Estimated by a model fitted to DFT

{"compound": "P4/mbm Hf3Si2(110) on P63mc AlN(11-20)", "method": "estimated r2SCAN+rVV10", "remark": "this method failed a lab check: work of separation", "work of interfacial separation [J/m^2]": 2.65}
{"compound": "GeO2(10-11) [P3121] deposited on CrGeTe3(0001) [R-3]", "method": "estimated r2SCAN+rVV10", "work of interfacial separation [J/m^2]": 0.35}
{"compound": "BeTe(110) [F-43m] deposited on InSe(0001) [R3m]", "method": "estimated r2SCAN+rVV10", "work of interfacial separation [J/m^2]": 0.18}
{"compound": "Pd4Se(110) [P-421c] deposited on SrMg2Bi2(10-11) [P-3m1]", "method": "estimated r2SCAN+rVV10", "remark": "this method failed a lab check: work of separation", "work of interfacial separation [J/m^2]": 2.11}
{"compound": "NbRu(101) [P4/mmm] deposited on K3Bi(10-10) [P63/mmc]", "method": "estimated r2SCAN+rVV10", "remark": "this method failed a lab check: work of separation", "work of interfacial separation [J/m^2]": 1}
{"compound": "Ti3AlC(100) [Pm-3m] deposited on TaB(001) [Cmcm]", "method": "estimated r2SCAN+rVV10", "work of interfacial separation [J/m^2]": 4.4}
{"compound": "CuPd(110)/diamond-structured C(111)", "method": "estimated r2SCAN+rVV10", "remark": "this method failed its lab check", "work of separation (WoS) [J/m^2]": 1.83}
{"compound": "TiGa3(001) [I4/mmm] deposited on HfB12(100) [Fm-3m]", "method": "estimated r2SCAN+rVV10", "work of interfacial separation [J/m^2]": 3.9}
{"compound": "MnO2(100) [P42/mnm] deposited on Ca2AsI(0001) [R-3m]", "method": "estimated r2SCAN+rVV10", "work of interfacial separation [J/m^2]": 0.52}
{"compound": "Im-3m Fe(110) on R-3m NaInSe2(11-20)", "method": "estimated r2SCAN+rVV10", "remark": "this method failed a lab check: work of separation", "work of interfacial separation [J/m^2]": 1.88}
{"compound": "K3P(10-10) [P63/mmc] deposited on SrIn2O4(100) [Pnma]", "method": "estimated r2SCAN+rVV10", "work of interfacial separation [J/m^2]": 1.45}
{"compound": "NbN(100) [Fm-3m] deposited on ScS(100) [Fm-3m]", "method": "estimated r2SCAN+rVV10", "work of interfacial separation [J/m^2]": 0.95}
{"compound": "FeNi3(100) [Pm-3m] deposited on YCo5(0001) [P6/mmm]", "method": "estimated r2SCAN+rVV10", "work of interfacial separation [J/m^2]": 4.3}
{"compound": "Fm-3m K2Te(111) on R-3c IrF3(0001)", "method": "estimated r2SCAN+rVV10", "work of interfacial separation [J/m^2]": 1.14}
{"compound": "Os(0001) on Ta-ended TaN(0001) (tungsten carbide structure)", "method": "estimated r2SCAN+rVV10", "remark": "this method has passed no lab check, and failed one on pairs that react", "work of separation (WoS) [J/m^2]": 6.7}
{"compound": "Na(110)/Ta3N5(110)", "method": "estimated r2SCAN+rVV10", "remark": "this method failed its lab check", "work of separation (WoS) [J/m^2]": 1.04}